Machine-learning estimates, not calculations

{"formula": "3C-SiC", "case": "migration of the vanadium interstitial, neutral charge state", "xc": "ML-predicted r²SCAN", "migration barrier [eV]": 2.56}
{"formula": "diamond-cubic Ge", "case": "migration of the Ru interstitial, 1+ charge state", "xc": "estimated r²SCAN", "migration barrier [eV]": 0.53}
{"formula": "tetragonal ZrO2", "case": "migration of the Zn interstitial, neutral charge state", "xc": "ML-estimated HSE", "migration barrier [eV]": 1.29}
{"formula": "zinc-blende AlAs", "case": "migration of the He interstitial, 2+ charge state", "xc": "ML-estimated HSE", "migration barrier [eV]": 1.06}
{"formula": "zinc-blende ZnSe", "case": "Zn-vacancy-assisted migration of Zn-site In, 1- charge state", "xc": "ML-predicted HSE", "migration barrier [eV]": 1.57}
{"formula": "BeO", "sg": "P63mc", "case": "P migration by the interstitial mechanism, wurtzite, charge -1", "xc": "estimated HSE", "migration barrier [eV]": 1.57}
{"formula": "wurtzite AlN", "case": "migration of the Pd interstitial, 2+ charge state", "xc": "ML-HSE", "migration barrier [eV]": 1.61}
{"formula": "diamond-cubic C", "case": "migration of the As interstitial, 3+ charge state", "xc": "ML-predicted HSE", "migration barrier [eV]": 4.01}
{"formula": "GaN", "sg": "P63mc", "case": "O migration by the interstitial mechanism, wurtzite, charge +2", "xc": "ML-r²SCAN", "migration barrier [eV]": 2.17}
{"formula": "θ-Al2O3", "case": "O-vacancy-assisted migration of O-site As, 1+ charge state", "xc": "ML-predicted HSE", "migration barrier [eV]": 2.86}
{"formula": "rutile TiO2", "case": "migration of the Zr interstitial, 2+ charge state", "xc": "surrogate r²SCAN", "migration barrier [eV]": 1.71}
{"formula": "SiO2", "sg": "P3221", "case": "H migration by the interstitial mechanism, α-quartz, charge +1", "xc": "surrogate r²SCAN", "migration barrier [eV]": 0.41}